Surrogate-model predictions

* La$_{2}$O$_{2}$Te (103) deposited on CsAu (110): ML-estimated r2SCAN+rVV10 work of separation 0.56 J/m²
* Cmcm ZrSi(010) on F-43m CuI(100): ML-estimated r2SCAN+rVV10 (remark: this method failed a lab check: work of separation) work of separation 0.78 J/m²